# Estimates from a network trained on simulations for known or invented materials (not calculations)

With ML-r²SCAN+rVV10, we obtain for orthorhombic perovskite-type CaZrO3(001) covered by Sr(111) a metal–substrate distance of 1.76 angstrom.
With ML-r²SCAN+rVV10, we obtain for zircon-type ZrSiO4(101) covered by NiAl(110) a metal–substrate distance of 2.21 angstrom.
With ML-r²SCAN+rVV10, we obtain for Ga(010) on SrVO3(110) (cubic perovskite structure) a metal–substrate distance of 1.50 angstrom.
With ML-r²SCAN+rVV10, we obtain for delafossite-type PdCoO2(01−12) covered by NiAl(110) a metal–substrate distance of 1.64 angstrom.
Calculations on orthorhombic perovskite-type YAlO3(010) covered by Pb(111) with ML-r²SCAN+rVV10 yield a metal–substrate distance of 1.97 angstrom.
With ML-r²SCAN+rVV10, we obtain for rock salt-type KBr(110) covered by Pd(001) a metal–substrate distance of 2.49 angstrom.
Calculations on wurtzite-type BeO(11−20) covered by Ir(001) with ML-r²SCAN+rVV10 yield a metal–substrate distance of 2.13 angstrom.
Calculations on orthorhombic perovskite-type LaGaO3(010) covered by Cd(0001) with ML-r²SCAN+rVV10 yield a metal–substrate distance of 1.82 angstrom.
With ML-r²SCAN+rVV10, we obtain for V-ended aluminium diboride-type VB2(0001) covered by Pt(111) a metal–substrate distance of 2.10 angstrom.
With ML-r²SCAN+rVV10, we obtain for CuZn(110) on IrO2(101) (rutile structure) a metal–substrate distance of 1.51 angstrom.
With ML-r²SCAN+rVV10, we obtain for Ga2O3(010) (β-gallia type) covered by Ca(001) a metal–substrate distance of 1.14 angstrom.
With ML-r²SCAN+rVV10, we obtain for Pb(111) on SrF2(111) (fluorite structure) a metal–substrate distance of 3.06 angstrom.
With ML-r²SCAN+rVV10, we obtain for delafossite-type CuAlO2(01−12) covered by Pt(001) a metal–substrate distance of 1.94 angstrom.
Calculations on paratellurite-type TeO2(100) covered by CuPd(110) with ML-r²SCAN+rVV10 yield a metal–substrate distance of 2.00 angstrom.
With ML-r²SCAN+rVV10, we obtain for anti-CdI2-type Nb2C(0001) covered by Ir(111) a metal–substrate distance of 2.26 angstrom.
Calculations on wurtzite-type GaN(11−20) covered by La(111) with ML-r²SCAN+rVV10 yield a metal–substrate distance of 2.14 angstrom.
Calculations on scheelite-type SrMoO4(112) covered by CuPd(110) with ML-r²SCAN+rVV10 yield a metal–substrate distance of 1.56 angstrom.
With ML-r²SCAN+rVV10, we obtain for rock salt-type SrO(110) covered by CuZn(110) a metal–substrate distance of 2.49 angstrom.
Calculations on rock salt-type TiN(001) covered by Pd(001) with ML-r²SCAN+rVV10 yield a metal–substrate distance of 2.13 angstrom.
Calculations on ThH2-type Pt2Si(112) covered by Ru(0001) with ML-r²SCAN+rVV10 yield a metal–substrate distance of 2.11 angstrom.
With ML-r²SCAN+rVV10, we obtain for Sr-ended cubic perovskite-type SrMoO3(001) covered by CuZn(110) a metal–substrate distance of 2.95 angstrom.
Calculations on ThH2-type Pt2Si(101) covered by Ta(110) with ML-r²SCAN+rVV10 yield a metal–substrate distance of 2.06 angstrom.
Calculations on anti-CdI2-type Ta2C(01−12) covered by Cd(0001) with ML-r²SCAN+rVV10 yield a metal–substrate distance of 1.95 angstrom.
With ML-r²SCAN+rVV10, we obtain for Cr(110) on NiSi2(110) (fluorite structure) a metal–substrate distance of 2.04 angstrom.
Calculations on anti-CdI2-type Ta2C(01−11) covered by Y(0001) with ML-r²SCAN+rVV10 yield a metal–substrate distance of 2.47 angstrom.
Calculations on rock salt-type NaCl(001) covered by Mo(110) with ML-r²SCAN+rVV10 yield a metal–substrate distance of 2.80 angstrom.
Calculations on β-NaFeO2-type LiGaO2(100) covered by Rh(001) with ML-r²SCAN+rVV10 yield a metal–substrate distance of 1.95 angstrom.
Calculations on Re(0001) on LaGaO3(100) (orthorhombic perovskite structure) with ML-r²SCAN+rVV10 yield a metal–substrate distance of 1.43 angstrom.
Calculations on rutile-type MgF2(101) covered by Cu(111) with ML-r²SCAN+rVV10 yield a metal–substrate distance of 2.28 angstrom.
Calculations on B-ended aluminium diboride-type TaB2(0001) covered by In(101) with ML-r²SCAN+rVV10 yield a metal–substrate distance of 2.41 angstrom.
With ML-r²SCAN+rVV10, we obtain for lithium niobate-type LiTaO3(10−10) covered by Zn(0001) a metal–substrate distance of 2.29 angstrom.
Calculations on rutile-type SnO2(100) covered by Ag(111) with ML-r²SCAN+rVV10 yield a metal–substrate distance of 1.98 angstrom.